{"compound": "Ca3Pt4Si2", "space_group": "C2/m, no. 12", "method": "ML-r2SCAN", "lowest principal unscreened plasma frequency [eV]": 1.98}
{"compound": "BaSrSiAg", "space_group": "P3m1, no. 156", "method": "ML-r2SCAN", "lowest principal unscreened plasma frequency [eV]": 1.53}
{"compound": "AgPd3Ga4", "space_group": "C2/m, no. 12", "method": "ML-r2SCAN", "lowest principal unscreened plasma frequency [eV]": 5.16}
{"compound": "CaCu4Al6", "space_group": "R-3m, no. 166", "method": "ML-r2SCAN", "lowest principal unscreened plasma frequency [eV]": 3.83}
{"compound": "ThAg", "space_group": "I41/amd", "method": "ML-r2SCAN", "lowest principal unscreened plasma frequency [eV]": 3.38}
{"compound": "PdAg6Ge2", "space_group": "P-62m, no. 189", "method": "ML-r2SCAN", "lowest principal unscreened plasma frequency [eV]": 5.12}
{"compound": "Ba2Zn10AgAs4Au", "space_group": "P63/mmc", "method": "ML-r2SCAN", "lowest principal unscreened plasma frequency [eV]": 1.29}
{"compound": "Zr2Pt2In3Ge", "space_group": "Cm", "method": "ML-r2SCAN", "lowest principal unscreened plasma frequency [eV]": 1.88}
{"compound": "Zn4Ga2Al", "space_group": "R-3m, no. 166", "method": "ML-r2SCAN", "lowest principal unscreened plasma frequency [eV]": 9.28}
{"compound": "Mg15Zn2In21Ag7Pt3", "space_group": "Pmm2, no. 25", "method": "ML-r2SCAN", "lowest principal unscreened plasma frequency [eV]": 3.89}
{"compound": "Ba2NiAuP2", "space_group": "P-6m2, no. 187", "method": "ML-r2SCAN", "lowest principal unscreened plasma frequency [eV]": 0.29}
{"compound": "La14ErInP14Pt11", "space_group": "P63/mmc, no. 194", "method": "ML-r2SCAN", "lowest principal unscreened plasma frequency [eV]": 1.18}
{"compound": "LaNbRu2", "space_group": "P4/mmm, no. 123", "method": "ML-r2SCAN", "lowest principal unscreened plasma frequency [eV]": 4.27}
{"compound": "Sc18VGa6Ir20", "space_group": "Immm, no. 71", "method": "ML-r2SCAN", "lowest principal unscreened plasma frequency [eV]": 1.70}
{"compound": "NaAlV3Si3", "space_group": "C2/c, no. 15", "method": "ML-r2SCAN", "lowest principal unscreened plasma frequency [eV]": 1.38}
{"compound": "VSi6Ge6Ir4Au", "space_group": "R3", "method": "ML-r2SCAN", "lowest principal unscreened plasma frequency [eV]": 1.07}
{"compound": "SrPtIn", "space_group": "P-62m", "method": "ML-r2SCAN", "lowest principal unscreened plasma frequency [eV]": 3.42}
{"compound": "La4Rh2In5", "space_group": "P2/m", "method": "ML-r2SCAN", "lowest principal unscreened plasma frequency [eV]": 2.76}
{"compound": "Ta4TiCr2Ga21Rh2", "space_group": "P-4m2, no. 115", "method": "ML-r2SCAN", "lowest principal unscreened plasma frequency [eV]": 1.59}
{"compound": "ZnZr", "space_group": "P312", "method": "ML-r2SCAN", "lowest principal unscreened plasma frequency [eV]": 2.02}
{"compound": "Y12Cu5In", "space_group": "Immm, no. 71", "method": "ML-r2SCAN", "lowest principal unscreened plasma frequency [eV]": 1.43}
{"compound": "HfMgSc2Zn2Pt4", "space_group": "P3m1, no. 156", "method": "ML-r2SCAN", "lowest principal unscreened plasma frequency [eV]": 3.21}
{"compound": "MgTiRu2", "space_group": "P4/mmm, no. 123", "method": "ML-r2SCAN", "lowest principal unscreened plasma frequency [eV]": 5.41}
{"compound": "BaNiPdAs2", "space_group": "I-4m2, no. 119", "method": "ML-r2SCAN", "lowest principal unscreened plasma frequency [eV]": 2.88}